a Cs2SnTe4(100) slab (P-1, triclinic) was studied in ML-r²SCAN+rVV10, where its ionization energy equals 4.40 eV.
Y5Rh (P4/mmm, tetragonal) was studied in ML-r2SCAN, where its plasma frequency equals 2.51 eV.